Machine-learning estimates, not calculations

- alpha-Al2O3 (space group R-3c), Sc on the Al site next to a F interstitial: surrogate hybrid DFT (HSE06) binding energy (Sc_Al[0] + F_i[0] -> (Sc_Al–F_i)[0], positive if bound) 0.63 eV
- zinc-blende SiGe, vanadium on the Si site next to a Mn interstitial, modeled as an ordered alloy: ML-hybrid DFT (HSE06) (remark: shallow levels aren't counted) (2+/+) double donor level above the valence band 0.07 eV
- zinc telluride (ZnTe), Se–vacancy pair moving on the Te sublattice, 1+ charge state: ML-predicted DFT (r2SCAN) migration barrier 1.82 eV
- hexagonal La2O3 (space group P-3m1), Ca on the La site next to Se on the O site: estimated hybrid DFT (HSE06) binding energy (Ca_La[+] + Se_O[6+] -> (Ca_La–Se_O)[7+], positive if bound) 1.66 eV
- alpha-SnO (space group P4/nmm), Mo on the Sn site next to Te on the O site: estimated hybrid DFT (HSE06) binding energy (Mo_Sn[+] + Te_O[0] -> (Mo_Sn–Te_O)[+], positive if bound) 0.15 eV
- Ge, substitutional Se next to substitutional Te: ML-predicted hybrid DFT (HSE06) binding energy (neutral defects, positive if bound) 0.42 eV
- hafnium oxide (HfO2) (space group Pca21), Be on the Hf site next to Sc on the Hf site: ML-predicted hybrid DFT (HSE06) (remark: shallow levels aren't counted) (-/3-) transition level above the valence band 1.83 eV
- indium gallium zinc oxide (InGaZnO4) (space group P2/m), Al on the Ga site next to Mg on the Ga site, modeled as an ordered alloy: ML-estimated hybrid DFT (HSE06) binding energy (Fermi level at the conduction band minimum, positive if bound) 0.04 eV
- monoclinic ZrO2, Cd on the Zr site next to a Cl interstitial: estimated hybrid DFT (HSE06) (remark: shallow levels aren't counted) (2-/3-) triple acceptor level above the valence band 4.03 eV
- cubic diamond (C), substitutional O next to a Li interstitial: ML-hybrid DFT (HSE06) binding energy (O_C[0] + Li_i[+] -> (O_C–Li_i)[+], positive if bound) 2.09 eV
- zinc oxide (ZnO), As on the O site next to a Na interstitial: surrogate hybrid DFT (HSE06) (remark: shallow levels aren't counted) (+/0) donor level below the conduction band 1.44 eV
- beta-Si3N4, Ge on the Si site next to Nb on the Si site: ML-predicted hybrid DFT (HSE06) binding energy (Ge_Si[0] + Nb_Si[+] -> (Ge_Si–Nb_Si)[+], positive if bound) 0.02 eV
- gallium arsenide (GaAs), O on the As site next to an O interstitial: ML-hybrid DFT (HSE06) binding energy (O_As[-] + O_i[0] -> (O_As–O_i)[-], positive if bound) 0.91 eV
- cubic CaF2, S on the F site next to a F vacancy: ML-hybrid DFT (HSE06) binding energy (Fermi level at the conduction band minimum, positive if bound) -0.11 eV
- rutile (TiO2), N on the O site next to S on the O site: ML-predicted hybrid DFT (HSE06) (remark: shallow levels aren't counted) (8+/7+) transition level above the valence band 0.59 eV
- bixbyite In2O3 (space group Ia-3), Mo on the In site next to an O vacancy: ML-hybrid DFT (HSE06) binding energy (Mo_In[+] + V_O[+] + e⁻ -> (Mo_In–V_O)[+], positive if bound) 0.37 eV